Surrogate-model predictions

Compound  Theory  W_sep [J/m²]
CaAg(010)/NbAu2(10-11)  ML-estimated r2SCAN+rVV10  2.13